Predictions of a model fitted to DFT for known or invented materials (not simulated directly).

We ran ML-DFT (r2SCAN) on monoclinic Sn2CuGaLaBa2O10 (space group Cm) and found that its hole density of states mass is 3.13 m_e.

When orthorhombic C2H6Cd3I6N2O2 (space group Pnnm) is calculated with ML-r2SCAN+rVV10, the hole density of states mass is 2.83 m_e.